Within ML-r²SCAN, a (12-1)-oriented surface of Sn4PdPtO12 (P1) is found to have a surface energy per unit area of 1.4 J/m².
Amm2 BaTiO3(010) on P63/mmc Zr2N2S(0001) was studied in ML-r²SCAN+rVV10 with HSE06 band edges, where its valence band lineup (BaTiO3 measured from Zr2N2S) equals -2.4 eV.
Within ML-r²SCAN, a pair of Mg_Pd and Pd_Mg antisite defects in MgFePd14 (P4/mmm) (charge: 0) is found to have an E_f (close antisite pair) of 0.1 eV.
wurtzite-derived Zn2PN3 (100)/cubic Si (110), coincidence cell 2 was studied in ML-r²SCAN+rVV10 with HSE06 band edges, where its valence band lineup (Zn2PN3 measured from Si) equals -1.9 eV.